Calculated results with some random noise added

approximate DFT (r2SCAN) gives Y-vacancy-assisted migration of Y-site Zr in bixbyite yttrium oxide (space group Ia-3, no. 206) (charge state -2) a migration barrier (in all three dimensions) of 2.93 eV.

approximate hybrid DFT (HSE06) gives Ge vacancy in zinc-blende SiGe (space group F-43m) (an ordered alloy) (remark: v_Ge(-2) can rearrange into a lower defect; v_Ge(-3) can rearrange into a lower defect) a transition level above valence band (-2/-3) of 1.21 eV.

approximate hybrid DFT (HSE06) predicts that the Al(La)-V(La) complex in hexagonal lanthanum oxide (space group P-3m1, no. 164) (remark: the host may rearrange around Al_La–v_La(-1); Al_La–v_La can rearrange into a lower defect) has a transition level above valence band (-1/-3) of 1.94 eV.

approximate DFT (r2SCAN) gives Si interstitial migration in zinc-blende boron nitride (space group F-43m, no. 216) (charge state +2) a migration barrier (in all three dimensions) of 4.55 eV.